These calculated values have been blurred a little, so none is exact

Formula, Space group, Case, Functional, Remark, Result
alpha-Al2O3, R-3c, Si_Al substitutional defect with a single Mg atom replacing Al as its nearest neighbour, approximate HSE06, -, binding energy (positive if they attract) (between neutral defects) 7.46 eV
"Hf0.5Zr0.5O2 in hafnia's polar orthorhombic form, with Hf and Zr in alternate (001) planes", -, nearest-neighbor pair of an O vacancy and substitutional La on the Hf sublattice, approximate HSE06, -, +1/0 thermodynamic level (from VBM) 3.78 eV
diamond cubic Si, Fd-3m, Co atom at an interstitial site, approximate HSE06, -, thermodynamic +1/0 level above the valence band 0.54 eV
α-quartz SiO2, -, C at a site normally held by Si directly beside a single Li interstitial, approximate HSE06, C_Si–Li_i can rearrange into a lower defect, CBM-referenced depth of ε(0/-1) 1.99 eV
4H-SiC, P63mc, As on Si's site next to As on Si's site, approximate HSE06, -, complex binding energy with E_F at the valence band's top -0.46 eV
wurtzite AlN, -, C_N-Li_Al complex, approximate HSE06, C_N–Li_Al can rearrange into a lower defect, binding energy with pair and constituents neutral 1.17 eV
monoclinic ZrO2, -, Sr on Zr's site next to Y on Zr's site, approximate HSE06, the host may rearrange around Sr_Zr–Y_Zr(0); the host may rearrange around Sr_Zr(0), binding energy associated with Sr_Zr(0) + Y_Zr(0) → Sr_Zr–Y_Zr(0) 0.84 eV
HfO2, Pca21, Mg on Hf's site next to Mg on Hf's site, approximate HSE06, the host may rearrange around Mg_Hf(0), binding energy of the -2 complex 0.95 eV
cubic BN, -, first-neighbour pair formed by substitutional Si on the B site and an empty B lattice site, approximate HSE06, -, ε(-1/-2) referenced to the valence band edge 2.4 eV
zinc-blende InP, -, vacant In site beside a P atom occupying an In site, approximate HSE06, P_In–v_In(+1) can rearrange into a lower defect; P_In–v_In can rearrange into a lower defect, transition level above valence band (+1/0) 0.09 eV
"hafnon, HfSiO4", -, vacancy on the Hf sublattice in the first coordination shell of the P-on-Si substitution, approximate HSE06, P_Si–v_Hf can rearrange into a lower defect, binding energy (positive if they attract) (between neutral defects) 5.58 eV
beta-Si3N4, -, complex of an oxygen atom occupying a nitrogen site and the nitrogen vacancy, approximate HSE06, the host may rearrange around O_N–v_N(-4); O_N–v_N(-4) may not be converged; the host may rearrange around O_N(-3); some electrons of O_N(-3) may be the host's own, binding energy (Fermi level at the conduction band's bottom) -0.04 eV
beta-Ga2O3, C2/m, "complex of Ti at a Ga site and an extra, interstitial H atom", approximate HSE06, -, binding energy in the neutral charge state -0.63 eV
rutile GeO2, -, "interstitial W atoms with charge +3, unpaired electrons: 1", approximate HSE06, -, migration barrier (along [0 0 1]) 2.32 eV
wurtzite GaN, P63mc, complex of substitutional beryllium on the gallium sublattice and sulfur at a nitrogen site, approximate HSE06, -, complex binding energy with E_F at the valence band's top 0.81 eV
hexagonal La2O3, P-3m1, substitutional N on the O sublattice, approximate HSE06, N_O(+4) may not be converged; the host may rearrange around N_O(+2), energy of the +4/+2 transition above the valence band top 2.1 eV
Si2N2O, -, "Fe on interstitial sites in charge state 0, orthorhombic, unpaired electrons: 2", approximate HSE06, -, migration barrier (along [0 0 1]) 0.1 eV
zinc-blende SiGe, F-43m, "P_Si substitution next to a missing Ge atom, an ordered alloy", approximate HSE06, P_Si–v_Ge(0) can rearrange into a lower defect; P_Si–v_Ge(-1) can rearrange into a lower defect, transition level for 0/-1 relative to the VBM 0.43 eV
Ge-I, -, nearest-neighbour pair of a single B atom replacing Ge and S substituting for Ge, approximate HSE06, -, binding energy (positive if they attract) (Fermi level at mid-gap) -0.01 eV
C, Fd-3m, Mg on C's site next to Si on C's site, approximate HSE06, -, "-1/-2 level, VBM-referenced 5.42 eV"